Predictions of a model fitted to DFT for possibly hypothetical materials.

vanadium niobium nitride V$_4$NbN$_4$ in I4/m by ML-r2SCAN -> bulk modulus 273 GPa
TiCo4Ge3 in P4/mmm, (112) surface by ML-r2SCAN -> work function 4.59 eV
amorphous Mg62Si38 oxynitride with 16% N by ML-r2SCAN (remark: a learned potential made the glass) -> static dielectric constant 8.7
intermetallic Zr$_5$Hg$_2$Cu in R3m by ML-r2SCAN -> bulk modulus 107 GPa
LaYGe$_6$Te$_{12}$ in R3m by ML-HSE06 with spin-orbit coupling -> predicted band gap 0.14 eV
AlN–In$_{0.25}$Al$_{0.625}$Ga$_{0.125}$N heterointerface grown on ZnO(0001) by ML-HSE06 + spin-orbit coupling (remark: this method failed a lab check) -> electron barrier from the first layer into the second -1.26 eV
silver zinc aluminum telluride AgZn$_2$AlTe$_4$ in I-42m, (001) slab, from the bulk band edges by ML-r2SCAN -> ionization energy 5.20 eV
Sr4IrO6 in R-3c by ML-r2SCAN and HSE06 -> static permittivity 14.4